Estimates, from a fitted model

ML-estimated dielectric constant
TaTiEuS6 = 36.0
Mg4Te6S13F6 = 12.2
Zn2RbAs2HO8 = 6.7
Sc2SrSi3O10 = 9.4
HgCu2CaBa2S6 = 14.5
selenium dibromide = 6.0
NaGaS2O8 (#12) = 7.3
lanthanum dysprosium oxide (#164) = 27.7
H12PdWN4O4 = 5.1
FeAg(WO4)2 (P2/c) = 17.3
Ba5Ge3O11 = 11.9
Ca0.6Sr0.4MnO3 = 36.9
LaTbO3 = 27.8
NiAl2Te4 (#227) = 14.7
SrSnTe0.98V0.02O6 = 9.5
AgTa0.4Nb0.6O3 = 390
GaAg2BO4 (#164) = 10.3
thallium periodate = 13.9
lithium tetraiodoaluminate (#62) = 5.4
Ti0.25Zr0.25Hf0.25Sn0.235Ba0.015O2 = 30.4
Fe0.8Y0.2VO4 = 15.9
Pb2.7Mg0.3O4 = 22.0
ZnCsP3O9 (#155) = 5.4
Ba4Fe3O10Pr = 22.0
Ba4Tl2Cu2HgS10 = 15.3
Ba3B4H15N3O12 = 7.5
Be3SO6 = 5.0
B7Cu3ClO13 = 6.5
Nd2Si2.5Al0.4O3.6N3.5 = 12.3
Cr2Mn2O5 = 13.1
RuVEuO6 = 17.1
Nb2O15Sb2Sr5 = 24.8